Machine-learning estimates, not calculations

{"compound": "monoclinic hafnium oxide", "space_group": "P21/c, #14", "system": "defect pair of a substitutional As impurity at the O site and a substitutional In impurity at the Hf site", "method": "surrogate hybrid DFT (HSE06)", "complex binding energy (EF = Ev + Eg/2, isolated defects minus complex) [eV]": 0.17}
{"compound": "alpha-quartz silica", "space_group": "P3221, #154", "system": "defect pair of a substitutional Ga impurity at the Si site and an interstitial H atom", "method": "estimated hybrid DFT (HSE06)", "complex binding energy (neutral defects, isolated defects minus complex) [eV]": 6}
{"compound": "aluminum nitride", "system": "defect pair of a substitutional Te impurity at the N site and an interstitial H atom", "method": "ML-hybrid DFT (HSE06)", "complex binding energy (n-type limit, EF = Ec, isolated defects minus complex) [eV]": 0.76}